Surrogate-model predictions

formula	method	remark	work of separation [J/m²]
AlInP$_2$(112) [P-4m2] [zincblende (110)]/ZnSiAs$_2$(110) [I-42d]	ML-predicted r2SCAN+rVV10	-	1.9
HfMo$_2$(111) [Fd-3m]/VIr$_3$(110) [Pm-3m]	ML-predicted r2SCAN+rVV10	-	5.9
NbSi$_2$(10-11) [P6$_2$22]/TiSi$_2$(010) [Cmcm]	ML-predicted r2SCAN+rVV10	-	3.6
Fm-3m NbN(100) on P-3m1 CaMg2As2(0001)	ML-predicted r2SCAN+rVV10	this method failed a lab check: work of separation	1